crystal & symmetry & case & theory & remark & result \\
\hline
Rb2Ta2TeS2N & P63mc & - & ML-r²SCAN+rVV10 & - & bulk modulus B 70 GPa \\
Sc8PtAl2 & C2/m & (001) surface & ML-r²SCAN & - & surface energy 1.4 J m⁻² \\
Fr6Pt2PbI6F12 & I4/mmm & - & ML-r²SCAN & - & m$_{e}$* 0.9 mₑ \\
Cs$_{2}$Al$_{2}$HgRh$_{2}$S$_{8}$ & #11 & - & ML-HSE06 & - & predicted energy band gap 2.4 eV \\
NiZr$_{2}$Se$_{4}$ & #8 & - & ML-r²SCAN+rVV10 & - & bare plasma frequency ω$_{pl}$ 0.3 eV \\
P63/mmc MnSb(10-10) on Fm-3m ZrN(100) & - & - & ML-r²SCAN+rVV10 & this method failed a lab check & work of separation 1.3 J m⁻² \\
I4/mcm CuAl2(101) on P63/mmc AgAlO2(10-10) & - & - & ML-r²SCAN+rVV10 with HSE06 band edges & this method failed a lab check & electron Schottky barrier 0.8 eV \\
Cu(111)–monolayer PtS$_{2}$ interface & - & - & ML-r²SCAN+rVV10 with HSE06 band edges & this method failed a lab check & electron Schottky barrier 1.0 eV \\
K$_{2}$In$_{3}$Pd$_{9}$As$_{3}$P$_{4}$ & #6 & - & ML-r²SCAN+rVV10 & - & modulus of elasticity in shear 32 GPa \\
cubic NaF(100)/NaHoO$_{2}$(10$\bar{1}$4) [R$\bar{3}$m] & - & - & ML-r²SCAN+rVV10 & this method failed a lab check & work of separation 0.6 J m⁻² \\
crystalline W$_{3}$Pt/a-ZrO$_{2}$, with 2 O/nm² at the interface & - & - & ML-r²SCAN & a learned potential made the glass & unrelaxed W$_{sep}$ 3.4 J m⁻² \\
RuTe2 & Pnnm & I on Te's site & ML-r²SCAN with HSE06 band edges & further charges may be stable & acceptor ionization energy (0/-) 0.9 eV \\